Approximate values from a learned model.

AgBa3F7 [Cmcm] was studied in ML-HSE06 hybrid DFT, where its predicted bandgap equals 4.6 eV. Within ML-HSE06 hybrid DFT, N on Te's site in YAgTeSe [P21/c] (remark: further charges may be stable) is found to have a transition level ε(-/0) measured from the VBM of 0.0 eV. Nb3Se2 [P-3m1] was studied in ML-r2SCAN meta-GGA, where its E_f equals -0.6 eV/atom. Within ML-r2SCAN meta-GGA, a dilute solid solution of tin in body-centered cubic tantalum metal is found to have a ΔH_sol (elemental solute reference) of -0.4 eV. A vacant Te site in Ga2S2Te [I41md] was studied in ML-r2SCAN+rVV10 with HSE06 band edges (remark: further charges may be stable), where its transition level ε(-/0) measured from the VBM equals 1.8 eV. Na2HgSnS4 [I-4] was studied in ML-r2SCAN meta-GGA, where its bulk modulus equals 30 GPa. Within ML-r2SCAN+rVV10 with HSE06 band edges, Au(111) on KCl(001) (rock salt structure) is found to have an n-SBH of 3.8 eV. Within ML-r2SCAN meta-GGA, a neutral vacant W site in Cu5W [P6322] (at the W-rich extreme) is found to have a defect formation enthalpy ΔH_f of 0.9 eV. Within ML-r2SCAN, quasi-harmonic to first order, As3Mg6Sb [Ia-3] is found to have an average linear CTE at room temperature (r2SCAN) of 10 10⁻⁶/K. a film of HfNi2Ga on InAlAs2(110) was studied in ML-r2SCAN meta-GGA, where its specific interfacial energy equals 0.6 J/m2. Within ML-r2SCAN+rVV10, single-layer WS2 contacted by In(101) is found to have a rigid work of separation of 0.4 J/m2. BCTh (111) [P4122] was studied in ML-r2SCAN meta-GGA, where its surface energy equals 1.3 J/m2. Within ML-r2SCAN meta-GGA, Cr3Si on GaSb(001) is found to have a specific interfacial energy of 2.0 J/m2. the junction between SrZrO3 and K0.5Ag0.5NbO3, pseudomorphic on BiScO3(001) was studied in an ML model of a dielectric-dependent hybrid + SOC (remark: this method failed a lab check), where its E_c(K0.5Ag0.5NbO3) - E_c(SrZrO3) equals -2.4 eV. the junction between HgMgSe (50% Hg) and AlGaSb (31.25% Al), pseudomorphic on ZnTe(001) was studied in ML-HSE06 + SOC (remark: this method failed a lab check), where its E_v(Hg0.5Mg0.5Se) - E_v(Al0.3125Ga0.6875Sb) equals -1.3 eV. Cs4Cu3F10 (001) [C2] was studied in ML-r2SCAN meta-GGA, where its E_vac − E_VBM equals 4.7 eV. Within ML-HSE06 hybrid DFT, a vacant P site in Al2P4SnZn [I-42m] (remark: further charges may be stable) is found to have a transition level ε(0/+) measured from the VBM of 1.3 eV. Within ML-r2SCAN+rVV10, Fm-3m HfO2(110) on Pnma SrCO3(001) (remark: this method failed a lab check) is found to have a work of separation (WoS) of 1.4 J/m2. Fm-3m Al(100) on P-3m1 HfS2(0001) was studied in ML-r2SCAN+rVV10 with HSE06 band edges (remark: this method failed a lab check), where its n-SBH equals 0.2 eV. Ca2GeS4 [Fddd] was studied in ML-r2SCAN and r2SCAN+rVV10, where its high-frequency dielectric constant ε_∞ equals 4.7. Within ML-r2SCAN meta-GGA, As2BiP3Y6 [C2/m] is found to have an unscreened plasma frequency of 1.9 eV. a-Ge49Hf39Si12 was studied in ML-r2SCAN+rVV10 (remark: a learned potential made the glass), where its E_form equals -0.4 eV/atom. Within ML-r2SCAN+rVV10 with HSE06 band edges, the Bi(0001)–GaPO4(01−12) interface is found to have an n-SBH of 2.2 eV. Within ML-r2SCAN meta-GGA, crystalline Tl deposited on amorphous HfO2 (remark: a learned potential made the glass) is found to have an unrelaxed work of adhesion of 0.3 J/m2. Within ML-r2SCAN+rVV10, the Na(110)–Mo2C(101) interface (remark: this method failed a lab check) is found to have an interfacial cleavage energy of 1.4 J/m2. Co2Si8O17 [I213] was studied in ML-r2SCANh, where its high-frequency dielectric constant ε_∞ equals 2.4. Within ML-r2SCAN meta-GGA, a film of V on 6H-SiC(0001) is found to have a specific interfacial energy of 0.7 J/m2. The (011) surface of B2TiO5 [Cmcm] (from the bulk band edges) was studied in ML-HSE06 hybrid DFT, where its E_vac − E_VBM equals 8.2 eV. Within ML-HSE06 hybrid DFT, amorphous As10Ge31S44Se15 (remark: a learned potential made the glass) is found to have a predicted E_g excluding tail states of 2.5 eV. Within ML-r2SCAN with HSE06 band edges, a film of RhTe2 on GaAs(001) (remark: this method failed a lab check) is found to have an n-SBH of 0.8 eV. F4Fr2I2Se [I4/mmm] was studied in ML-r2SCAN+rVV10, where its effective mass (holes) equals 1.6 m_0. Interstitial As in InO6Y3 [R-3] was studied in an ML model of the study of a defect (r2SCAN, against HSE06's band edges) (remark: further charges may be stable), where its E_form (mid-gap Fermi level, growth conditions favoring the defect) equals 4.3 eV.